Surrogate-model predictions

Calculations on a rhombohedral Ti<sub>8</sub>C<sub>5</sub>(0001)/cubic Ti<sub>2</sub>C(111) junction with ML-predicted r²SCAN+rVV10 yield a work of interfacial separation of 6.5 J/m².
With ML-predicted r²SCAN+rVV10, we obtain for F-43m GaN(110) on Fm-3m KCl(100) a work of interfacial separation of 0.4 J/m².
With ML-predicted r²SCAN+rVV10, we obtain for a tetragonal TiAl<sub>3</sub>(112)/hexagonal LaCu<sub>2</sub>(10-11) junction a work of interfacial separation of 2.4 J/m².
Calculations on a cubic LiZn(110)/face-centered cubic Pt(111) junction with ML-predicted r²SCAN+rVV10 yield a work of interfacial separation of 4 J/m².
With ML-predicted r²SCAN+rVV10, we obtain for Fd-3m HfMo2(100) on Pnma PtSi(100) a work of interfacial separation of 4.9 J/m².
With ML-predicted r²SCAN+rVV10, we obtain for a cubic LaRu<sub>2</sub>(100)/tetragonal Sr<sub>4</sub>As<sub>2</sub>O(001) junction (remark: this method failed a lab check: work of separation) a work of interfacial separation of 1.4 J/m².
Calculations on a cubic Cu<sub>3</sub>Au(100)/orthorhombic LaRh(010) junction with ML-predicted r²SCAN+rVV10 yield a work of interfacial separation of 2.4 J/m².
With ML-predicted r²SCAN+rVV10, we obtain for R-3m AgScO2(01-12) on F-43m InAs(110) a work of interfacial separation of 0.6 J/m².
Calculations on a rhombohedral Pt<sub>3</sub>Te<sub>4</sub>(0001)/body-centered cubic Ta(111) junction with ML-predicted r²SCAN+rVV10 yield a work of interfacial separation of 2.3 J/m².
Calculations on a cubic Mo<sub>3</sub>Ge(100)/trigonal CaMg<sub>2</sub>N<sub>2</sub>(10-11) junction with ML-predicted r²SCAN+rVV10 (remark: this method failed a lab check: work of separation) yield a work of interfacial separation of 2.2 J/m².
With ML-predicted r²SCAN+rVV10, we obtain for the B-terminated VB<sub>2</sub>(0001)–Pb(001) interface (remark: this method has passed no lab check, and failed one on pairs that react) a work of separation (WoS) of 1.5 J/m².
Calculations on a hexagonal Ru(10-10)/orthorhombic YGe(010) junction with ML-predicted r²SCAN+rVV10 yield a work of interfacial separation of 4.1 J/m².
Calculations on a tetragonal ZrS(001)/α-Ti<sub>3</sub>AlC<sub>2</sub>(0001) junction with ML-predicted r²SCAN+rVV10 yield a work of interfacial separation of 3 J/m².
With ML-predicted r²SCAN+rVV10, we obtain for Ccce AuSn4(110) on P42/mnm MgSb2O6(001) (remark: this method failed a lab check: work of separation) a work of interfacial separation of 2.2 J/m².
With ML-predicted r²SCAN+rVV10, we obtain for a hexagonal Zr<sub>3</sub>Al<sub>3</sub>C<sub>5</sub>(0001)/cubic Li<sub>2</sub>S(110) junction (remark: this method failed a lab check: work of separation) a work of interfacial separation of 1.1 J/m².
Calculations on Fm-3m Li2Se(110) on I-42d CuInSe2(110) with ML-predicted r²SCAN+rVV10 yield a work of interfacial separation of 1 J/m².
Calculations on a CuAu-I-type MnPt(110)/hexagonal NbAu<sub>2</sub>(10-10) junction with ML-predicted r²SCAN+rVV10 yield a work of interfacial separation of 4.1 J/m².
With ML-predicted r²SCAN+rVV10, we obtain for a cubic Fe(100)/tetragonal Co<sub>2</sub>B(101) junction a work of interfacial separation of 4.1 J/m².
Calculations on a hexagonal Pt<sub>2</sub>Ge(10-11)/hexagonal SrPd<sub>5</sub>(10-10) junction with ML-predicted r²SCAN+rVV10 yield a work of interfacial separation of 3.1 J/m².
Calculations on P4/mbm Ta3B2(100) on I4/mmm ZrAl3(001) with ML-predicted r²SCAN+rVV10 yield a work of interfacial separation of 3.9 J/m².
Calculations on an orthorhombic Pd<sub>3</sub>Te<sub>2</sub>(010)/rhombohedral Bi<sub>2</sub>Te<sub>3</sub>(0001) junction with ML-predicted r²SCAN+rVV10 (remark: this method failed a lab check: work of separation) yield a work of interfacial separation of 0.8 J/m².
Calculations on a hexagonal TaSi<sub>2</sub>(0001)/ε-GaSe(0001) junction with ML-predicted r²SCAN+rVV10 (remark: this method failed a lab check: work of separation) yield a work of interfacial separation of 0.6 J/m².
With ML-predicted r²SCAN+rVV10, we obtain for a CrB-type NiB(010)/cubic Nb<sub>3</sub>Sn(110) junction a work of interfacial separation of 3.9 J/m².
Calculations on Pm-3m TmMg(100) on P63/mcm Hf5Si3(10-10) with ML-predicted r²SCAN+rVV10 yield a work of interfacial separation of 3 J/m².
Calculations on a trigonal MgBe<sub>2</sub>N<sub>2</sub>(0001)/rhombohedral InSe(0001) junction with ML-predicted r²SCAN+rVV10 yield a work of interfacial separation of 0.3 J/m².
With ML-predicted r²SCAN+rVV10, we obtain for a tetragonal Ta<sub>3</sub>B<sub>2</sub>(110)/tetragonal TiSb<sub>2</sub>(101) junction a work of interfacial separation of 3.5 J/m².
With ML-predicted r²SCAN+rVV10, we obtain for a β-DyH<sub>2</sub>(111)/monoclinic Ba<sub>2</sub>Bi<sub>2</sub>O<sub>5</sub>(011) junction (remark: this method failed a lab check: work of separation) a work of interfacial separation of 1.2 J/m².
With ML-predicted r²SCAN+rVV10, we obtain for an InSe(0001) [P-6m2]/monoclinic YTaO<sub>4</sub>(010) junction a work of interfacial separation of 0.3 J/m².
With ML-predicted r²SCAN+rVV10, we obtain for a cubic Nb<sub>3</sub>Sn(110)/cubic RhSi(110) junction a work of interfacial separation of 4.5 J/m².
Calculations on a tetragonal Mo<sub>2</sub>B(211)/cubic NiMnSb(100) junction with ML-predicted r²SCAN+rVV10 yield a work of interfacial separation of 3.7 J/m².
With ML-predicted r²SCAN+rVV10, we obtain for a cubic RbAu(110)/tetragonal BaTiO<sub>3</sub>(100) junction a work of interfacial separation of 0.9 J/m².
Calculations on P63/mmc Ti3AlC2(0001) on Fd-3m NdMg2(111) with ML-predicted r²SCAN+rVV10 yield a work of interfacial separation of 2.8 J/m².